{"formula": "Rb4FeNbTe2O12", "sg": "P1", "xc": "ML-HSE", "estimated energy band gap [eV]": 2.85}
{"formula": "Y6Te2S", "sg": "C2/m", "xc": "ML-HSE", "estimated energy band gap [eV]": 0.00}
{"formula": "C4H7AgO6", "sg": "P2_1/c", "xc": "ML-HSE", "estimated energy band gap [eV]": 4.57}
{"formula": "C15H17ClO", "sg": "P2_1", "xc": "ML-HSE", "estimated energy band gap [eV]": 4.50}